Predictions of a model fitted to DFT for known or invented materials (not calculations).

crystal	space group	method	energy of formation including the spin-orbit interaction [eV/atom]
Ba4OIn	C2/c	ML-r2SCAN	-1.11
Al6Sc5Ge	Cmmm	ML-r2SCAN	-0.50